Within ML-r2SCAN+rVV10, non-crystalline SiO2–P2O5–B2O3–Y2O3 (84.4 mol% SiO2, 6.4 mol% P2O5, 5.2 mol% B2O3, 4 mol% Y2O3) (remark: a learned potential made the glass) is found to have a formation energy of -2.91 eV/atom. Within an ML model of the study of a defect (r2SCAN+rVV10, against HSE06's band edges), interstitial H in Cd3TeI4 (I-4m2) (remark: further charges may be stable) is found to have a defect formation enthalpy at mid-gap EF under the growth conditions most favourable to the defect of 1.85 eV. Within ML-r2SCAN on a learned potential's paths, Au vacancy (v_Au) diffusion in YBaAu (Pnma) (path: the easiest) is found to have a migration barrier of 1.53 eV. an In0.8125Al0.125Ga0.0625As/MgSe0.75Te0.25 heterostructure grown on InP(001) was studied in ML-HSE06+SOC (remark: this method failed a lab check), where its valence-band offset (In0.8125Al0.125Ga0.0625As minus MgSe0.75Te0.25) equals 1.14 eV. non-crystalline SnO2/In2O3-doped ZnO (16.4 mol% SnO2 and 2.6 mol% In2O3) was studied in ML-r2SCAN+rVV10 (remark: a learned potential made the glass), where its volumetric mass density equals 5.93 g/cm³. A dilute Ga impurity in Ir (Fm-3m) was studied in ML-r2SCAN, where its dissolution energy from the elemental solute equals -0.46 eV. Within ML-r2SCAN with hybrid band edges, Ga0.5Hf0.5O1.5N0.17 on top of Si (remark: a learned potential made the glass; this method failed a lab check) is found to have a conduction-band offset (Ga0.5Hf0.5O1.5N0.17 minus Si) of 0.72 eV. The (111) facet of ZrRhCu4 (F-43m) was studied in ML-PBEsol, where its E_surf equals 2.01 J/m².